These calculated values have been blurred a little, so none is exact.

Modelling an yttrium-on-germanium substitution in alpha-quartz GeO$_2$ (P3$_1$21) (remark: Y_Ge can rearrange into a lower defect; the host may rearrange around Y_Ge(+1)) with approximate PBE0, one finds that the E(+/0) - E$_{VBM}$ is about 1.62 eV.
With the approximate r2SCAN meta-GGA functional, the highest solute-jump saddle-point energy E$_{sp}$ for Sn migration by the vacancy mechanism in Sc2O3 (Ia-3, bixbyite, on Sc's site, paired with a vacancy of Sc, charge -2) works out to about 2.7 eV.
Density functional theory with approximate r2SCAN meta-GGA puts the vacancy–solute binding energy (positive values indicate attraction) for V$_{Rh}$-mediated Mo$_{Rh}$ diffusion in Rh at -0.1 eV.
For interstitial platinum (Pt$_{i}$) diffusion in 4H-CSi (P6$_3$mc, charge state +2), we find the approximate r2SCAN meta-GGA E$_m$ (3D, upper bound) to be about 2.96 eV.
The value we adopt for the approximate r2SCAN meta-GGA ΔE$_{seg}$ per defect of the Ru(11-23) GB with S_Ru at the compressed site is -2.6 eV.
Applied to Mg on Zr's site next to Y on Zr's site in monoclinic ZrO2 (P21/c), approximate HSE06 hybrid DFT gives the association energy ((Mg$_{Zr}$-Y$_{Zr}$)[−] from Mg$_{Zr}$[0] + Y$_{Zr}$[−], positive = bound) as about 0.30 eV.
Checked the approximate HSE06 hybrid DFT E$_{seg}$ (relative to bulk GaAs) for Mg substituting for Al or Ga at the AlAs/GaAs(001) interface (1.56×10¹⁴ atoms/cm²) and got 0.0 eV.
Applied to interstitial copper (Cu$_{i}$) diffusion in garnet Al$_5$O$_{12}$Y$_3$ (Ia-3d, charge state +2, unpaired electrons: 1), approximate r2SCAN meta-GGA gives the E$_m$ (3D, upper bound) as 0.1 eV.
Approximate HSE06 hybrid DFT predicts the association energy ((Sn$_{Ga}$-V$_{O}$)[3+] from Sn$_{Ga}$[+] + V$_{O}$[2+], positive = bound) for Sn on Ga's site next to a vacancy of O in InGaZnO4 (P2/m, an ordered alloy) to be -1.5 eV.
The association energy (Fermi level in the middle of the gap, positive = bound) obtained with approximate HSE06 hybrid DFT for a defect pair of substitutional platinum and substitutional zinc in Si is 1.7 eV.
